# Neural-network predictions for materials that may not exist (not calculations)

| Crystal | Space group | Functional | ρλ [×10⁻¹⁶ Ω m²] |
|---|---|---|---|
| Ca3Ni3Al8 | C2/m | ML-DFT (r2SCAN) | 21.5 |
| B6 Co12 Sr1 | R-3m | ML-DFT (r2SCAN) | 19.8 |
| C12 Hf21 Mn8 Sn7 | Fm-3m | ML-DFT (r2SCAN) | 43.4 |
| Eu3Zn2In9 | Immm | ML-DFT (r2SCAN) | 27.3 |
| Ag3 Au1 Zr8 | C222 | ML-DFT (r2SCAN) | 18.8 |
| Ga17 Gd2 N3 | R-3m | ML-DFT (r2SCAN) | 32.4 |
| Ga2 Ge1 Pd9 | P4/mmm | ML-DFT (r2SCAN) | 13.0 |
| Ga6 Ge4 Pd6 Rh1 Y11 | P4/mmm | ML-DFT (r2SCAN) | 28.5 |
| SnTa4Pt5 | P4/mmm | ML-DFT (r2SCAN) | 11.1 |
| ZnPdPtRh | Fm-3m | ML-DFT (r2SCAN) | 7.3 |
| Ca1 In4 Zn2 | Cmmm | ML-DFT (r2SCAN) | 13.0 |
| Al15 Au1 Sn4 | P4/mmm | ML-DFT (r2SCAN) | 9.7 |
| Ni10 Y1 Zr1 | Pmmm | ML-DFT (r2SCAN) | 12.1 |
| Ca1 Mn1 Si2 | Cmcm | ML-DFT (r2SCAN) | 28.7 |
| Bi1 Cd2 Ge1 Na1 Sr1 | P21/m | ML-DFT (r2SCAN) | 501 |
| Be1 Bi2 Ir1 O6 | P21/c | ML-DFT (r2SCAN) | 111 |